Rough figures, taken from calculations and perturbed at random.

The approximate HSE binding energy of the complex (positive = bound) for (La_Zr–La_Zr)^{×} formed from La_Zr^{×} + La_Zr^{×} for the La-La pair (La_Zr–La_Zr) in monoclinic O2Zr (P2_1/c) (remark: the host may rearrange around La_Zr–La_Zr(0)) is 1.42 eV.
According to approximate HSE, the binding energy of the complex (positive = bound) for (Mo_In–Sn_In)^{•••} formed from Mo_In^{••} + Sn_In^{•} for the Sn-Mo pair (Sn_In–Mo_In) in bixbyite In2O3 equals -0.83 eV.
If you need the lowest energy found at a separation of 3.74 Å relative to the nearest-neighbor pair (charge state +2) for the Sn-S pair (Sn_Ga–S_N) in hexagonal GaN, approximate r²SCAN gives about -0.61 eV.
Our approximate r2SCAN with HSE06 band edges estimate of the n-SBH for a VPt3/In2AsP(110) Schottky contact (remark: this method failed its lab check) is about -0.2 eV.
With approximate r²SCAN, the 3D migration energy Em (upper bound) for Na_i migration in ordered ferroelectric Hf0.5Zr0.5O2 (Pc, q=+1) is about 2.86 eV.
What does approximate PBE0 give for the transition level ε(2+/0) measured from the VBM of the H-C pair (H_i–C_Al) in alpha-Al2O3 (R-3c) (remark: C_Al–H_i(+2) may not be converged)? 4.31 eV.
